Values estimated by a neural network (not simulated directly):

ZrAuZn (space group P6₃/mmc) by ML-r²SCAN -> universal anisotropy index 0.68
FeTaC2 (space group R-3m) by ML-r²SCAN -> universal anisotropy index 0.215
Cr₅SbB₂ (space group I4/mcm) by ML-r²SCAN -> universal anisotropy index 0.136
Hf₄MnIr₃ (space group I4/mmm) by ML-r²SCAN -> universal anisotropy index 0.245